These calculated values have been blurred a little, so none is exact

When the C_Al-Ca_Al complex in α-Al2O3 [R-3c] is calculated with approximate HSE06, the binding energy (positive if they attract) (C_Al(0) + Ca_Al(-1) → C_Al–Ca_Al(-1)) is 0.8 eV.